Ag(001)/Li2CO3(001) stack; ML-r2SCAN+rVV10 (remark: this method failed a lab check); interfacial cleavage energy 0.39 J/m2
TiN(001)/MgCO3(10−14) stack; ML-r2SCAN+rVV10 (remark: this method failed a lab check); interfacial cleavage energy 0.52 J/m2
RuAl(110)/Li2CO3(001) stack; ML-r2SCAN+rVV10 (remark: this method failed a lab check); interfacial cleavage energy 0.42 J/m2
Mg(0001)/LaScO3(100) stack; ML-r2SCAN+rVV10 (remark: this method failed a lab check); interfacial cleavage energy 1.00 J/m2
CoAl(110)/NiSi(111) stack; ML-r2SCAN+rVV10 (remark: this method failed a lab check); interfacial cleavage energy 3.40 J/m2
Co(0001)/Ti-terminated Ti5Si3(10−11) stack; ML-r2SCAN+rVV10 (remark: this method failed a lab check); interfacial cleavage energy 3.94 J/m2
NiAl(110)/zinc blende-type SiC(110) stack; ML-r2SCAN+rVV10 (remark: this method failed a lab check); interfacial cleavage energy 2.83 J/m2
Ni(001)/V2C(111) stack; ML-r2SCAN+rVV10 (remark: this method failed a lab check); interfacial cleavage energy 4.30 J/m2
Sb(0001)/MoC(10−11) stack; ML-r2SCAN+rVV10 (remark: this method failed a lab check); interfacial cleavage energy 1.44 J/m2
Sc(0001)/CuAlO2(01−12) stack; ML-r2SCAN+rVV10 (remark: this method failed a lab check); interfacial cleavage energy 2.83 J/m2
Sn(100) on PdCoO2(01−11) (delafossite structure); ML-r2SCAN+rVV10 (remark: this method failed a lab check); interfacial cleavage energy 1.70 J/m2
Tl(0001)/Sr-terminated SrHfO3(101) stack; ML-r2SCAN+rVV10 (remark: this method failed a lab check); interfacial cleavage energy 0.60 J/m2